Output of a DFT surrogate for possibly hypothetical materials

With ML-r²SCAN with HSE06 band edges, we obtain for antisite bismuth on the barium sublattice in Ba1 Bi2 C4 O10 in P2_1/c, monoclinic (in the growth regime where the defect forms most readily) (remark: further charges may be stable) an E_form (E_F at midgap) of 0.42 eV.